Machine-learning estimates, not calculations

When sodium substituting for aluminum paired with substitutional tin on the aluminum sublattice in α-Al2O3 is calculated with ML-estimated HSE06 (remark: shallow levels aren't counted), the E(+1/0) − E_VBM is 0.87 eV.